Within ML-r2SCAN+rVV10, Ir(001) on Ta2Si(112) (CuAl2 structure) (remark: this method failed a lab check) is found to have an interfacial work of separation of 5.75 J m-2.

Within ML-r2SCAN, PbTa4CaC4O12F8 (Pm) (at T = 300 K) is found to have a monoisotopic lattice thermal conductivity of 0.84 W/mK.